ML estimates:

[ML-r2SCAN with HSE06 band edges] MgGe2O5 (P-1), N-on-O substitution, growth conditions most conducive to defect formation (remark: further charges may be stable): formation energy with Fermi level in mid gap = 2.67 eV
[ML-r2SCAN+rVV10] MnTe (2L) (remark: this method failed a lab check): work of separation = 0.318 J/m²
[ML-DFT-r2SCAN] LaSc2Mg3 (P4/mmm): formation energy = -0.05 eV per atom
[ML-r2SCAN+rVV10] a-Hf0.79Si0.21O1.56N0.3 (remark: a learned potential made the glass): Young's modulus = 141 GPa
[ML-r2SCAN+rVV10 with HSE06 band edges] Fm-3m Ag(111) on P4/nmm PrOI(001) (remark: this method failed a lab check; 4f levels left out): electron barrier = 1.19 eV
[ML-r2SCAN+rVV10] W(110) on BaWO4(001) (scheelite structure) (remark: this method failed a lab check): work of separation = 1.29 J/m²
[ML-r2SCAN with HSE06's shift] a-Ta2O5–La2O3–Bi2O3 (45 mol% Ta2O5, 40 mol% La2O3, 15 mol% Bi2O3) (remark: a learned potential made the glass; this method failed a lab check): predicted Tauc gap = 4.42 eV
[ML-r2SCAN with HSE06's shift] a-ZrO2–Al2O3–HfO2 (75.4 mol% ZrO2, 14.3 mol% Al2O3, 10.3 mol% HfO2) (remark: a learned potential made the glass; this method failed a lab check): predicted Tauc gap = 5.23 eV
[ML-DFT-r2SCAN] Ba14Ca7Ti2GaNi6 (P2_1/c): shear modulus = 7.6 GPa
[ML-r2SCAN+rVV10] cubic SrS(100) covered by cubic KMgF3(100), coincidence cell 2 (remark: this method failed a lab check): work of separation = 0.69 J/m²
[ML-DFT-HSE06] a-Ge20Si13Sb15S52 (at.%) (remark: a learned potential made the glass): predicted gap without tail states = 2.22 eV
[ML-r2SCAN+rVV10] CdSnF6 (R-3): bulk modulus = 23.4 GPa
[an ML model of the study of a defect (r2SCAN+rVV10, against HSE06's band edges)] Ag2CdSiSe3S (Cm), P on Si's site (remark: further charges may be stable): defect's formation energy in mid-gap, under the growth that favours it = 0.96 eV
[ML-G0W0 with spin-orbit coupling] K2As2P (P2_1): predicted band gap = 1.84 eV
[ML-DFT-r2SCAN] a-SiO2–ZnO (64 mol% SiO2, 36 mol% ZnO) (remark: a learned potential made the glass): static dielectric constant = 6.05
[ML-DFT-r2SCAN] Bi3Pd8Ga (R3m): plasma frequency = 3.45 eV